ML-r2SCAN+rVV10 predicts that As2N7H12Br (P-1) has a hole mass of 5.5 m_e.

ML-r2SCAN+rVV10 gives orthorhombic Na2TlInBr4 (Pcca, No. 54) a hole mass of 1.17 m_e.

ML-r2SCAN+rVV10 predicts that orthorhombic SrCu2SnSe4 (I222, No. 23) has a hole mass of 0.48 m_e.

ML-r2SCAN gives triclinic KRb7Y6In2O16 (P-1, No. 2) a hole mass of 4.3 m_e.

ML-r2SCAN+U gives tetragonal MgZn4NiTe2O12 (P4_2nm, No. 102) a hole mass of 4.1 m_e.

ML-r2SCAN+rVV10 gives rhombohedral Na2TlCeBr6 (R3, No. 146) a hole mass of 38 m_e.

ML-r2SCAN predicts that La2Th2UO10 (R-3m) has a hole mass of 2.09 m_e.

ML-r2SCAN+U predicts that rhombohedral BaNiCr2O8 (R-3, No. 148) has a hole mass of 4.2 m_e.

ML-r2SCAN+rVV10 gives K3OCl (Pm-3m) a hole mass of 1.79 m_e.

ML-r2SCAN+rVV10 predicts that Sr4SbF5 (Immm) has a hole mass of 0.56 m_e.

ML-r2SCAN+rVV10 gives Y7Cu3Ge3Te9S6 (Cmcm) a hole mass of 0.56 m_e.

ML-r2SCAN+rVV10 gives cubic KRb3Re2Br10F2 (P2_13, No. 198) a hole mass of 10.9 m_e.

ML-r2SCAN gives monoclinic Cu2Al2SeSi3 (C2, No. 5) a hole mass of 0.49 m_e.

ML-r2SCAN gives Sn5(VO4)3Br (P63/m) a hole mass of 1.99 m_e.

ML-r2SCAN+rVV10 gives orthorhombic YCuSnSSe2 (Cmcm, No. 63) a hole mass of 1.06 m_e.

ML-r2SCAN gives monoclinic ScGaSiPtO7 (Pc, No. 7) a hole mass of 2.94 m_e.

ML-r2SCAN gives SrBa3(CO3)4 (R32) a hole mass of 4.0 m_e.

ML-r2SCAN+U gives orthorhombic Li3CoMnAlMo2O8 (C222, No. 21) a hole mass of 5.0 m_e.

ML-r2SCAN+U predicts that orthorhombic MnZrO(IrO4) (Pnma, No. 62) has a hole mass of 3.12 m_e.

ML-r2SCAN+U gives rhombohedral ZnPd(SO4)2 (R-3, No. 148) a hole mass of 4.8 m_e.

an ML model of a calculation of effective masses (r2SCAN on HSE06's structure, without spin-orbit coupling) gives orthorhombic Mg2HgTe3 (Cmc2_1, No. 36) a mean hole mass of 0.93 mₑ.

ML-r2SCAN+rVV10 predicts that Tl2CaBr4 (P42/n) has a hole mass of 2.06 m_e.

ML-r2SCAN, averaged at 300 K, over all directions gives triclinic In4Bi2Sb5As (P1, No. 1) a mean hole mass of 0.32 mₑ.

ML-r2SCAN predicts that K5Pb2F13 (C2/m) has a hole mass of 17.3 m_e.